Neural-network predictions for real and hypothetical materials (not simulated directly).

When the K vacancy (V_{K}) in K2SeO3 (space group #164) (growth conditions most conducive to defect formation) is calculated with ML-r2SCAN with HSE06 band edges (remark: further charges may be stable), the defect formation enthalpy with the Fermi energy at midgap is -0.10 eV.